These calculated values have been blurred a little, so none is exact

Crystal  Space group  System  Theory  Remark  Result
A-type La2O3  -  one N atom in place of a host O atom next to the Al_La substitutional defect  approximate HSE06  the host may rearrange around Al_La–N_O(+7); Al_La–N_O(+7) may not be converged; the host may rearrange around N_O(+7); N_O(+7) may not be converged  binding energy with the Fermi level at the host's own trapped hole's level 1.26 eV
wurtzite GaN  P63mc  C_N-Fe_Ga complex  approximate HSE06  -  association energy for C_N(0) + Fe_Ga(0) → C_N–Fe_Ga(0) 1.07 eV